# Values estimated by a neural network for materials that may not exist

CaBiRh2O6 (R3)
functional: ML-r2SCAN meta-GGA
bulk elastic modulus: 161 GPa

Sb4CN (I-43m)
functional: ML-r2SCAN meta-GGA
bulk elastic modulus: 32.2 GPa

MoIrPt7 (Fmm2)
functional: ML-r2SCAN meta-GGA
bulk elastic modulus: 283 GPa

Eu2VO4 (C2/m)
functional: ML-r2SCAN meta-GGA
bulk elastic modulus: 145 GPa

SrTe2O5 (P21/c)
functional: ML-r²SCAN+U
bulk elastic modulus: 32.9 GPa

LiCr2N3 (P-3m1)
functional: ML-r2SCAN meta-GGA
bulk elastic modulus: 183 GPa

Y3Mg3CuPtAl (P-6)
functional: ML-r2SCAN meta-GGA
bulk elastic modulus: 69 GPa

TaNi4Zn3 (P4/mmm)
functional: ML-r2SCAN meta-GGA
bulk elastic modulus: 184 GPa